Machine-learned estimates follow: all values approximate what the named method would give, and none is a calculation or measurement. Some random noise has been added.

The predicted pair stabilization energy (energy saved by combining two neutral defects into a neutral complex) for Zr occupying one Mo site next to the Si-on-Se substitution in monolayer MoSe2, using ML-predicted HSE06, is 0.3 eV.
With the ML-predicted HSE06 functional, the binding energy (separated minus paired, all defects neutral) for the first-neighbour pair formed by Si at a site normally held by Te and P occupying one Cd site in CdTe works out to 2.14 eV.
ML-predicted HSE06 neutral-pair binding energy for S at an interstitial site in the first coordination shell of substitutional Si on the O site in anatase TiO2: about 2.5 eV.
For substitutional Ca on the Zn site directly beside an interstitial Cr atom in wurtzite ZnO, the defect-pair binding energy (all species neutral, positive for attraction) expected from ML-predicted HSE06 is 0.3 eV.
The pair binding energy obtained with ML-predicted HSE06 for Mn occupying one Ga site immediately neighbouring Zn at a site normally held by Ga in GaP (remark: all defects neutral) is 0.7 eV.
For C substituting for As immediately neighbouring the S_i defect in zinc-blende BAs, the ML-predicted HSE06 defect-pair binding energy (all species neutral, positive for attraction) is about 3.19 eV.
Question: For the 1NN complex of S at a site normally held by C with the Ni interstitial in C, what is the binding energy (energy released when two neutral defects form a neutral pair) in ML-predicted HSE06? Answer: 2.1 eV.
